tetragonal As2Au4Ca (space group P42/mnm), Ca–Au exchange defect, charge: 0 by ML-r²SCAN => energy to exchange two nearby atoms 1.77 eV
amorphous In2O3-Ga2O3-ZnO (molar ratio 75.5:13.2:11.3) by ML-r²SCAN+rVV10 (remark: a learned potential made the glass) => formation energy -1.79 eV/atom
SiPtGa (space group Pnma) by ML-r²SCAN => phonon-limited resistivity at 300 K 21.5 μΩ cm
Ir/diamond(110) by ML-r²SCAN with HSE06 band edges (remark: this method failed a lab check) => electron barrier 4.29 eV